Estimates, from a fitted model

# ML-estimated stiffness coefficient C33 [gigapascals]; ML-estimated bulk modulus [GPa]; ML-estimated average atomic volume [Å³/atom]; ML-estimated melting point [kelvins]
Ti1.1Al0.9 intermetallic, 200 110 16.48 1690
Mg0.97Zn0.03O2H2, 52 41.6 8.17 999
molybdenum carbide (MoC), 800 351 10.25 2913
DyOF, 230 143 13.18 2429
lanthanum strontium copper oxide (La1.95Sr0.05CuO4), 250 136 13.84 1978